A fitted model's guesses for materials that may not exist.

Q: What does ML-r2SCAN+rVV10 give for LaY5NiSb3Ru in P-6m2?
A: The mean linear thermal expansion at 300 K is 10 ppm/K.

Task: estimate the ML-HSE result for ScMg3N3 in P-31m, no. 162.
Answer: electronic permittivity 5.7

Task: estimate the ML-r²SCAN result for a neutral nitrogen vacancy (V_N) in La2Zn3N4 in P63/mmc, no. 194 (N-rich).
Answer: defect formation energy 1.4 eV

Task: estimate the ML-r²SCAN result for Nb2Pr2O7Cl2 in C2/m, no. 12 (remark: without LO-TO splitting).
Answer: top optical phonon 860 cm⁻¹